Machine-learning estimates for known or invented materials (not first-principles results).

ML-r2SCAN+D3 gives amorphous Ge32Si8S60 (remark: a learned potential made the glass) an estimated electronic gap not counting tail states of 2.2 eV. ML-DFT-HSE06 gives a-Se0.45Te0.31As0.18Ge0.06 (remark: a learned potential made the glass) an estimated electronic gap not counting tail states of 1.7 eV. ML-r2SCAN+D3 predicts that a-Ge0.34Si0.25Te0.25S0.16 (remark: a learned potential made the glass) has an estimated electronic gap not counting tail states of 1.3 eV. ML-DFT-r2SCAN predicts that a-Ta0.38Y0.31Si0.31O2.04 (remark: a learned potential made the glass) has an estimated bandgap energy with band tails included of 4.0 eV. ML-DFT-r2SCAN predicts that amorphous tantalum silicon yttrium oxynitride (Ta0.55Si0.41Y0.04O1.933N0.215) (remark: a learned potential made the glass) has an estimated bandgap energy with band tails included of 3.1 eV. ML-DFT-r2SCAN predicts that amorphous silicon aluminum oxynitride (Si0.85Al0.15O1.353N0.382) (remark: a learned potential made the glass) has an estimated bandgap energy with band tails included of 4.0 eV. ML-DFT-HSE06 predicts that amorphous Si27As41Te32 (remark: a learned potential made the glass) has an estimated electronic gap not counting tail states of 1.7 eV. ML-r2SCAN+D3 gives amorphous As20Ga3Se77 (remark: a learned potential made the glass) an estimated electronic gap not counting tail states of 1.5 eV. ML-DFT-HSE06 gives amorphous tellurium oxynitride (TeO1.66N0.226) (remark: a learned potential made the glass) an estimated bandgap energy with band tails included of 3.0 eV. ML-DFT-r2SCAN predicts that a-Si0.51Mg0.25Ta0.24O1.87 (remark: a learned potential made the glass) has an estimated bandgap energy with band tails included of 3.9 eV. ML-r2SCAN+D3 predicts that amorphous Ge35Si19S46 (remark: a learned potential made the glass) has an estimated electronic gap not counting tail states of 1.7 eV. ML-r2SCAN+D3 gives a-Se0.73Ge0.17Sb0.1 (remark: a learned potential made the glass) an estimated electronic gap not counting tail states of 1.6 eV. ML-DFT-HSE06 gives a-Se0.59Al0.2S0.13Sb0.08 (remark: a learned potential made the glass) an estimated electronic gap not counting tail states of 2.0 eV. ML-DFT-HSE06 gives a-Te0.65Ge0.3Sb0.05 (remark: a learned potential made the glass) an estimated electronic gap not counting tail states of 1.2 eV. ML-DFT-HSE06 predicts that amorphous yttrium silicon aluminum oxynitride (Y0.54Si0.33Al0.13O1.071N0.396) (remark: a learned potential made the glass) has an estimated bandgap energy with band tails included of 4.2 eV. ML-r2SCAN+D3 gives amorphous Sb11Ge13Te67Se9 (remark: a learned potential made the glass) an estimated electronic gap not counting tail states of 1.0 eV.